Learned estimates of DFT results for real and hypothetical materials (not simulated directly)

* YHfMg14Ga3Pt9 (space group P6_3mc, no. 186): ML-DFT-r2SCAN K_0 100 GPa
* CsTeCl6 (space group R-3m): ML-r²SCAN+rVV10 K_0 14.9 GPa
* YSn4Zn (space group F-43m): ML-DFT-r2SCAN K_0 55 GPa
* Ba3Rh2Bi4 (space group C2/m): ML-r²SCAN+rVV10 K_0 43.3 GPa
* TaCoGa (space group P-62m, no. 189): ML-DFT-r2SCAN K_0 207 GPa
* Zr5V3Zn2N8 (space group Fd-3m, no. 227): ML-DFT-PBEsol K_0 242 GPa
* HfSc6Mn7Cr42Fe8 (space group Pm, no. 6): ML-DFT-r2SCAN K_0 96 GPa
* Ca2Y14Ti4Nb3Bi17 (space group P3m1, no. 156): ML-DFT-r2SCAN K_0 66 GPa
* NbRu2Sn (space group P4/mmm, no. 123): ML-DFT-r2SCAN K_0 223 GPa
* ZnCdSeSO8 (space group Cc, no. 9): ML-DFT-r2SCAN K_0 69 GPa
* La8As3NS4 (space group Aea2, no. 41): ML-r²SCAN+rVV10 K_0 81 GPa
* Cs2MgSiO4 (space group Cmc2_1, no. 36): ML-r²SCAN+U K_0 43.8 GPa